* Pd(110) (Fm-3m)/CaO(100) (Fm-3m): ML-r2SCAN+rVV10 with HSE06 band edges (remark: this method failed a lab check) φ_Bn 2.83 eV
* Ag₂CdGeSe₄ in I-42m, neutral germanium vacancy (V_Ge), Ge-rich: ML-r2SCAN meta-GGA defect formation enthalpy ΔH_f 3.17 eV